These calculated values have been blurred a little, so none is exact

| Formula | Space group | System | Method | Remark | Result |
|---|---|---|---|---|---|
| quartz (SiO2) | P3221 | O vacancy immediately neighbouring N on the O sublattice | approximate HSE06 | N_O–v_O(0) has rearranged away from the named sites | transition level for 0/-1 relative to the VBM 4.96 eV |
| polar orthorhombic HfO2 | - | O vacancy | approximate HSE06 | - | transition level above valence band (-1/-2) 5.22 eV |
| hafnon, HfSiO4 | - | first-neighbour pair formed by a single O vacancy and the Hf vacancy | approximate HSE06 | the host may rearrange around v_Hf–v_O(+3); v_Hf–v_O(+3) may not be converged; the host may rearrange around v_Hf–v_O(+2) | transition level above valence band (+3/+2) 0.68 eV |
| silicon | - | Al in place of one Si atom paired with a Ni interstitial | approximate HSE06 | - | ε(0/-1) − E_V 0.42 eV |
| β-Ga2O3 | C2/m | nearest-neighbour configuration of the Be-on-Ga substitution and Al at a site normally held by Ga | approximate HSE06 | - | +1/0 charge-state transition energy above the VBM 0.81 eV |
| alpha-Al2O3 | R-3c | Ca_Al substitution beside a C_Al substitution | approximate HSE06 | C_Al–Ca_Al(-4) has rearranged away from the named sites; the host may rearrange around C_Al–Ca_Al(-4); C_Al–Ca_Al(-4) may not be converged | thermodynamic charge transition level (-3/-4) from the valence band 6.71 eV |
| litharge-type SnO | - | In at a Sn site next to Na on the Sn site | approximate HSE06 | - | transition level for 0/-2 relative to the VBM 0.43 eV |
| HfZrO4 | Pc | Si on the Hf site paired with a W_Hf substitution, an ordered alloy | approximate HSE06 | some electrons of Si_Hf–W_Hf(-3) may be the host's own | (-1/-3) level measured from the valence band maximum 5.16 eV |